Learned estimates of DFT results for materials that may not exist (not first-principles results).

Compound & Method & Remark & WF_eff [eV] \\
\hline
Tl$_{3}$Cu/zirconia gate stack & ML-DFT (r2SCAN) & a learned potential made the glass; this method failed a lab check & 3.92 \\
crystalline niobium nitride/silica gate stack & ML-DFT (r2SCAN) & a learned potential made the glass; this method failed a lab check & 3.53 \\
Ca3Pt on amorphous HfO2 with 7 O/nm² between them & ML-DFT (r2SCAN) & a learned potential made the glass; this method failed a lab check & 3.49 \\
IrCr/hafnium oxide gate stack & ML-DFT (r2SCAN) & a learned potential made the glass; this method failed a lab check & 4.35 \\
Sr$_{3}$Mg/zirconia gate stack & ML-DFT (r2SCAN) & a learned potential made the glass; this method failed a lab check & 3.53 \\
Ta$_{3}$Mo/hafnium silicate gate stack & ML-DFT (r2SCAN) & a learned potential made the glass; this method failed a lab check & 4.14 \\
crystalline Os$_{3}$Ga/silica gate stack & ML-DFT (r2SCAN) & a learned potential made the glass; this method failed a lab check & 4.72 \\
largely disordered FeCd/alumina gate stack, with 4.5 interfacial O atoms per nm² & ML-DFT (r2SCAN) & a learned potential made the glass; this method failed a lab check & 4.88 \\
largely disordered lanthanum/zirconia gate stack & ML-DFT (r2SCAN) & a learned potential made the glass; this method failed a lab check & 3.56 \\
largely disordered Ag$_{3}$Cr/zirconia gate stack & ML-DFT (r2SCAN) & a learned potential made the glass; this method failed a lab check & 4.01 \\
crystalline Ti$_{3}$HfN$_{4}$/alumina gate stack & ML-DFT (r2SCAN) & a learned potential made the glass; this method failed a lab check & 3.27 \\
Mg$_{3}$Al/zirconia gate stack & ML-DFT (r2SCAN) & a learned potential made the glass; this method failed a lab check & 3.51 \\